Learned estimates of DFT results for materials that may not exist.

Calculations on FeAl2V3O12 (#12) with ML-r²SCAN+U yield a bulk modulus of 182 GPa. Calculations on Zn2Cd8PoSe9 (Pm) with ML-r²SCAN+rVV10 yield a bulk modulus of 53 GPa. Calculations on Ba2CdSbO6 (#225) with ML-r²SCAN yield a bulk modulus of 121 GPa. With ML-r²SCAN, we obtain for Bi15Sc16OsO48 (P1) a bulk modulus of 89 GPa. With ML-r²SCAN+rVV10, we obtain for Ti5Bi7 (#12) a bulk modulus of 66 GPa. Calculations on Fe2ZnSn (#194) with ML-r²SCAN+rVV10 yield a bulk modulus of 112 GPa. Calculations on V4Ta3 (R-3) with ML-r²SCAN yield a bulk modulus of 174 GPa. Calculations on CuAg2Co3O8 (#160) with ML-r²SCAN yield a bulk modulus of 179 GPa. With ML-r²SCAN, we obtain for Sr5Al4Cu (#123) a bulk modulus of 31.3 GPa. With ML-r²SCAN, we obtain for Sc5Si3Bi4C3 (#193) a bulk modulus of 66 GPa. Calculations on Cu15S8 (P3m1) with ML-r²SCAN yield a bulk modulus of 74 GPa. Calculations on Hf3HgN (P-3m1) with ML-r²SCAN yield a bulk modulus of 155 GPa. Calculations on Ti6CuAl (#187) with ML-r²SCAN yield a bulk modulus of 119 GPa. With ML-r²SCAN, we obtain for LiWS2 (#2) a bulk modulus of 89 GPa. Calculations on O (#152) with ML-r²SCAN+rVV10 yield a bulk modulus of 26.9 GPa. With ML-r²SCAN+rVV10, we obtain for Ca8P5F (P1) a bulk modulus of 50.6 GPa. Calculations on Ba2CdN2 (#139) with ML-r²SCAN yield a bulk modulus of 55 GPa. Calculations on SmTe2O5Cl (#2) with ML-r²SCAN+rVV10 yield a bulk modulus of 44.7 GPa. With ML-r²SCAN+rVV10, we obtain for K3TiSi2H18N6 (#4) a bulk modulus of 16.9 GPa. Calculations on CaMnNi2Ga4 (R-3m) with ML-r²SCAN yield a bulk modulus of 80 GPa. With ML-r²SCAN+rVV10, we obtain for MnGaSe3 (Cmc21) a bulk modulus of 35.9 GPa. Calculations on La3Ni2Pt2Si4 (#71) with ML-r²SCAN yield a bulk modulus of 117 GPa. With ML-r²SCAN, we obtain for La2Mg4CoZn (#38) a bulk modulus of 45.8 GPa. With ML-r²SCAN, we obtain for Co4Ni5Si (#83) a bulk modulus of 219 GPa. Calculations on Fe3Ni4Ba (I4/mmm) with ML-r²SCAN yield a bulk modulus of 86 GPa. With ML-r²SCAN+rVV10, we obtain for C14H12BrNO (#4) a bulk modulus of 11.9 GPa. Calculations on AcZn2Mg2 (#139) with ML-r²SCAN+rVV10 yield a bulk modulus of 51.7 GPa. Calculations on MgCuAu14 (P4/mmm) with ML-r²SCAN yield a bulk modulus of 149 GPa. Calculations on KTl6In7S14 (#148) with ML-r²SCAN+rVV10 yield a bulk modulus of 55 GPa. With ML-r²SCAN, we obtain for Ti8B3N (#166) a bulk modulus of 159 GPa. Calculations on Sr3Ca21Ga2Ge14 (P4mm) with ML-r²SCAN yield a bulk modulus of 40.8 GPa. Calculations on RhNi2Zn5 (I4/mmm) with ML-r²SCAN yield a bulk modulus of 157 GPa.